Machine-learning estimates, not calculations

- hexagonal La2O3 in P-3m1, C occupying one O site next to Mg on the La sublattice: ML-predicted HSE06 (remark: shallow levels aren't counted) E_C − ε(-1/-2) 1.78 eV
- α-Al2O3, Cd on Al's site next to Nb on Al's site: ML-HSE06 (remark: shallow levels aren't counted) ε(+1/0) measured down from the conduction band edge 3.89 eV
- monoclinic HfO2 in P21/c, In_Hf-Be_i pair: estimated HSE06 (remark: shallow levels aren't counted) distance of the -2/-3 level below the conduction band 0.06 eV
- 4H-SiC, C atom at an interstitial site next to a Fe_i interstitial: estimated HSE06 (remark: shallow levels aren't counted) energy of the 0/-1 transition below the conduction band bottom 0.57 eV
- monoclinic ZrO2 in P21/c, C atom at an interstitial site next to a Cl_i interstitial: surrogate HSE06 (remark: shallow levels aren't counted) ε(-1/-2) measured down from the conduction band edge 1.37 eV
- bixbyite Sc2O3, complex of a K atom occupying a Sc site and a N interstitial: ML-HSE06 (remark: shallow levels aren't counted) E_C − ε(-2/-3) 2.36 eV
- 2H-WSe2 in P63/mmc, B on W's site next to interstitial Mn: ML-HSE06 (remark: shallow levels aren't counted) E_C − ε(+1/0) 1.39 eV
- wurtzite AlN in P63mc, extra H atom between lattice sites paired with the Se-on-N substitution at nearest-neighbour distance: surrogate HSE06 (remark: shallow levels aren't counted) E_C − ε(+2/0) 2.99 eV